ML estimates for real and hypothetical materials.

Be3Pb8S11 [Cc, monoclinic] by ML-hybrid DFT (HSE06) => predicted band gap Eg 2.08 eV
Sr7Pb2In2N6 [R3m] by ML-hybrid DFT (HSE06) => predicted band gap Eg 0.39 eV
Gd5O12Y3 [I212121, orthorhombic] by ML-GW (G0W0@r2SCAN) => predicted band gap Eg 5.77 eV
AmO6SbSr2 [P21/c, monoclinic] by ML-hybrid DFT (HSE06) => predicted band gap Eg 2.84 eV
AlLi3O6Rh2 [P-1, triclinic] by ML-hybrid DFT (HSE06) => predicted band gap Eg 3.70 eV
AgC3N2H6S [P-1, triclinic] by ML-hybrid DFT (HSE06) => predicted band gap Eg 4.45 eV
GeK2MnS4 [I-4, tetragonal] by ML-hybrid DFT (HSE06) => predicted band gap Eg 3.32 eV
Mn5Si2 [P41212, tetragonal] by ML-hybrid DFT (HSE06) => predicted band gap Eg 0.00 eV
AuNa2S4Sb [Pmn21, orthorhombic] by ML-hybrid DFT (HSE06) => predicted band gap Eg 2.39 eV
Hg8O24Sb4Sn3 [Pbcn, orthorhombic] by ML-hybrid DFT (HSE06) => predicted band gap Eg 1.62 eV
Cs2NbRbSe4 [P212121, orthorhombic] by ML-HSEsol => predicted band gap Eg 2.81 eV
Pt4Si2Sn2SrV2Y [R3m, rhombohedral] by ML-hybrid DFT (HSE06) => predicted band gap Eg 0.00 eV
C12H16MgO8 [P63, hexagonal] by ML-hybrid DFT (HSE06) => predicted band gap Eg 5.42 eV
IrZnSi62 [R3m] by ML-hybrid DFT (HSE06) => predicted band gap Eg 0.24 eV
Ba2Nb6O21Te2 [C2/m, monoclinic] by an ML model of an optimally tuned hybrid with spin-orbit coupling => predicted band gap Eg 4.15 eV
calcium magnesium silicide (CaMgSi) [Pnma, orthorhombic] by ML-GW (G0W0@HSE06) => predicted band gap Eg 0.46 eV
As6Be5Sr3Zn [P3, trigonal] by ML-hybrid DFT (HSE06) => predicted band gap Eg 1.15 eV
Au3PbSr6Te19Y5 [P-1, triclinic] by ML-hybrid DFT (HSE06) => predicted band gap Eg 0.74 eV
CuMo2NbO10 [P21/m, monoclinic] by ML-GW (G0W0@r2SCAN) => predicted band gap Eg 1.51 eV
AuCsGeSe3 [C2/m, monoclinic] by ML-hybrid DFT (HSE06) => predicted band gap Eg 1.94 eV
Cu7Se4 [C2/m] by ML-hybrid DFT (HSE06) => predicted band gap Eg 0.00 eV
Eu5Sc3Te12 [P-62m, hexagonal] by ML-hybrid DFT (HSE06) => predicted band gap Eg 0.00 eV
C6H9IN4O [P-1, triclinic] by ML-hybrid DFT (HSE06) => predicted band gap Eg 3.67 eV
BrCd3ClS2 [P213, cubic] by ML-hybrid DFT (HSE06) => predicted band gap Eg 2.90 eV